| formula | space group | case | functional | result |
|---|---|---|---|---|
| Ca₂Pt₂As(101) surface | C2/c | - | ML-RPBE | RPBE E_ad(OH) -1.07 eV |
| HoCo₂Al(110) surface | Pmma | - | ML-RPBE | oxygen adsorption energy calculated with the RPBE functional -2.04 eV |
| Ca₃ScGa₂Bi₂Sb₂(011) surface | Pmmn | - | an ML model of the study of adsorption in HSE06+D4 (starting from r2SCAN's structures) | adsorption energy ΔE_O calculated with HSE06+D4 -1.25 eV |
| LaZr₃N₄(101̄0) surface | P6₃/mmc | - | an ML model of the study of adsorption in HSE06+D4 (starting from r2SCAN's structures) | adsorption energy ΔE_H calculated with HSE06+D4 -1.07 eV |
| MoAl₂(101̄1) surface | P6/mmm | - | ML-RPBE | RPBE E_ad(OH) -0.70 eV |
| Fe2Ni3 | Fdd2 | (131) surface | ML-r2SCAN meta-GGA | COOH adsorption energy (r2SCAN) -1.40 eV |
| LaPtGeSi | Cmcm | (100) surface | an ML model of the study of adsorption in HSE06 (starting from r2SCAN's structures) | HSE06 adsorption energy of OH -1.45 eV |
| Ti6N | P-31m | (2-1-11) surface | ML-r2SCAN meta-GGA | r²SCAN ΔE_ads(H) -1.43 eV |
| La₂ZnGe₃(0001) surface | R3̄m | - | ML-RPBE | nitrogen adsorption energy calculated with the RPBE functional -0.37 eV |
| Li₅S₄(011̄5) surface | R3̄m | - | ML-RPBE | hydrogen adsorption energy calculated with the RPBE functional -0.03 eV |
| Sc3Al | P63/mmc | (10-12) surface | an ML model of the study of adsorption in HSE06+D4 (starting from r2SCAN's structures) | E_ads of OH (HSE06+D4) -2.98 eV |
| CdInSiBr4 | I-4 | (110) surface | ML-RPBE | chlorine adsorption energy calculated with the RPBE functional 0.04 eV |